Estimates from a network trained on simulations for possibly hypothetical materials (not simulated directly):

Within ML-r2SCAN with HSE06 band edges, a N_O center in Sr₃Ta₂O₂(PO₄)₄ [P1̄] (remark: further charges may be stable) is found to have an acceptor level (0/−) above Ev of 2.04 eV.
Within ML-HSE06, a N_O center in calcium sulfate [Cmcm] (remark: further charges may be stable) is found to have an acceptor level (0/−) above Ev of 3.08 eV.